Learned estimates of DFT results for real and hypothetical materials (not simulated directly):

- Al2CsF7 (space group P1): ML-r2SCAN heat of formation -3.73 eV per atom
- GeNaO4Sc (space group Pmc2_1): ML-r2SCAN predicted band gap Eg 3.81 eV